Output of a DFT surrogate for materials that may not exist (not simulated directly):

[ML-r²SCAN+rVV10] Ca₄Ge₂Se₃O₃ (C2): shear modulus G = 29.0 GPa
[ML-DFT (LDA)] V₂Ba₃O₃S₄ (P6₃): shear modulus G = 20.5 GPa
[ML-DFT (r2SCAN)] Y8Bi4Te3As3Se5 (P-4m2): shear modulus G = 36.4 GPa
[ML-DFT (r2SCAN)] Li2Y3Co4C15 (I41/amd): shear modulus G = 65 GPa
[ML-DFT (r2SCAN)] SnCaLi₂O₄ (Pmn2₁): shear modulus G = 29.4 GPa
[ML-DFT (r2SCAN)] Au₂RbAs₂ (I4/mmm): shear modulus G = 17.9 GPa
[ML-DFT (r2SCAN)] Ca₂Zn₅GaPRh₂ (R3m): shear modulus G = 30.6 GPa
[ML-DFT (r2SCAN)] AgTcSc₂ (Fm3̄m): shear modulus G = 42.7 GPa
[ML-r²SCAN+rVV10] NbNiO₃ (P1̄): shear modulus G = 74 GPa
[ML-r²SCAN+U+rVV10] SnCdI₄ (C2/m): shear modulus G = 8.5 GPa
[ML-DFT (r2SCAN)] AuCuAl₄ (I422): shear modulus G = 37.7 GPa
[ML-r²SCAN+rVV10] BiBa₂O₂ (I4/mmm): shear modulus G = 21.2 GPa